Approximate values from a learned model for known or invented materials (not calculations):

MgBeCdCuTe₄ (space group P4̄2₁c) / ML-r2SCAN meta-GGA / phonon free energy at 298 K -39 meV per atom
intermetallic HfNi₂Pd (space group P4/mmm) / ML-r2SCAN meta-GGA / formation energy with SOC -0.58 eV per atom